Machine-learning estimates, not calculations

Crystal  Theory  Remark  Work per unit area to separate the interface into two free surfaces [J m-2]
orthorhombic Pd$_{3}$S(001)/hexagonal Ti(0001)  estimated r²SCAN+rVV10  -  4.18
P63/mmc PtSn(10-10) on I4/mmm TaNi2(001)  estimated r²SCAN+rVV10  -  2.95
defect chalcopyrite ZnAl$_{2}$Se$_{4}$(100)/tetragonal SrWO$_{4}$(001)  estimated r²SCAN+rVV10  -  0.25
B$_{27}$-TiB(210)/orthorhombic Y$_{3}$GaO$_{6}$(110)  estimated r²SCAN+rVV10  this method failed a lab check: work of separation  1.44